Q: What does ML-DFT-r2SCAN give for Ir5Ge7 [I4mm, No. 107]?
A: The K0 is 179 GPa.

Task: estimate the ML-DFT-HSE06 result for La2WO5 (001) [Pnma, No. 62] (from the bulk band edges).
Answer: ionization potential 3.21 eV

Task: estimate the ML-DFT-r2SCAN result for CaTi2Mo [P4/mmm].
Answer: K0 63 GPa

Q: What does ML-DFT-HSE06 give for BaLiSF (102) [P4/nmm, No. 129] (from the bulk band edges)?
A: The ionization potential is 5.10 eV.

Task: estimate the ML-DFT-r2SCAN result for BiIn2GaS6 [P21/m, No. 11].
Answer: predicted VBM–CBM gap 2.25 eV

Q: What does ML-r²SCAN+U+rVV10 give for Fe3Ag2WBr10Cl5 [P3m1, No. 156]?
A: The mh* is 4.9 m_0.

Task: estimate the ML-DFT-r2SCAN result for non-crystalline Al0.61Lu0.17Si0.12Ba0.1O1.51 (remark: a learned potential made the glass).
Answer: static dielectric constant 9.3

Task: estimate the ML-DFT-r2SCAN result for the (11-21) surface of Zr9CoNi9Pb8Bi [P31m].
Answer: E_surf 1.69 J/m^2

Task: estimate the ML-DFT-r2SCAN result for non-crystalline In0.43Te0.57 (remark: a learned potential made the glass).
Answer: static dielectric constant 21.8

Task: estimate the ML-r²SCAN with hybrid band edges result for the 4H-SiC–a-Ge0.5Ta0.5O1.37N0.59 interface (remark: a learned potential made the glass; this method failed a lab check).
Answer: electron tunneling barrier 0.13 eV

Task: estimate the ML-r²SCAN+rVV10 result for Si(110)/Ca2Al2O5(010) (remark: this method failed a lab check).
Answer: separation work 2.07 J/m^2

Task: estimate the ML-DFT-PBEsol result for Ta3Hf4Ge2N10 [P-3m1, No. 164].
Answer: ρ(300 K) 36.3 uOhm cm